Machine-learning estimates for known or invented materials.

Calculations on LiAlGe2P4 (Pnma) with ML-r2SCANh yield an energy of formation of -0.4 eV/atom.

Calculations on K2MgSnSe4 (I-42m) with ML-r2SCAN+rVV10 yield an energy of formation of -1.2 eV/atom.

With ML-DFT (r2SCAN), we obtain for Zn5Ni4Ru4Au5 (P-4) an energy of formation of 0.0 eV/atom.

Calculations on CdInNpO6 (P21/c) with ML-DFT (r2SCAN) yield an energy of formation of -2.1 eV/atom.

Calculations on CaNi7C32O32 (R3) with ML-r2SCAN+rVV10 yield an energy of formation of -0.7 eV/atom.

With ML-DFT (r2SCAN), we obtain for Ba2Cr3Pd6 (C2/m) an energy of formation of -0.3 eV/atom.

Calculations on TlSb8Pb2 (P63/mmc) with ML-DFT (r2SCAN) yield an energy of formation of 0.0 eV/atom.

With ML-r2SCAN+rVV10, we obtain for Rb2Po (Fm-3m) an energy of formation of -1.1 eV/atom.

With ML-r2SCAN+U, we obtain for NbAlMoWS4O3 (C2/m) an energy of formation of -1.7 eV/atom.

Calculations on CsTlP2S6 (Pmmn) with ML-r2SCANh yield an energy of formation of -0.6 eV/atom.

Calculations on RhZnGa (P-3m1) with ML-DFT (r2SCAN) yield an energy of formation of -0.5 eV/atom.

Calculations on NaSrWReO8 (I-4) with ML-DFT (r2SCAN) yield an energy of formation of -2.4 eV/atom.

With ML-DFT (r2SCAN), we obtain for Y3AuGa3 (C2/m) an energy of formation of -0.8 eV/atom.

Calculations on ordered AgIn0.5Ga0.5TeSe (P1) with ML-hybrid DFT (HSE06) yield an energy of formation of -0.5 eV/atom.

Calculations on ordered SrMg0.5Zn0.5AsCl (R3m) with ML-hybrid DFT (HSE06) yield an energy of formation of -1.6 eV/atom.

Calculations on Li2Mg2Be2Ir2SeS7 (C2/c) with ML-DFT (r2SCAN) yield an energy of formation of -1.1 eV/atom.